However they are worded, all statements below give machine-learned estimates of the named method's results, not calculations or measurements. Some random noise has been added.

We consider the vacancy-dopant cluster InSe3V in Si (remark: all defects neutral), for which the surrogate HSE06 cumulative binding energy is 9.0 eV.
The surrogate HSE06 number for the neutral-interstitial binding energy of the defect in germanium made by adding one Na atom in an interstitial position to the Al4V complex is 1.1 eV.
The surrogate HSE06 result for the neutral-state binding energy of SiGe (F-43m) with the Ba_Ge substitutional defect sitting right next to one Ta atom in an interstitial position is 2.54 eV.
In surrogate HSE06, the pair binding energy (neutral charge states, negative if unbound) associated with SiGe, ordered as zinc blende (the real alloy is random) in which a single Si vacancy has captured a single Au interstitial is about 3.1 eV.
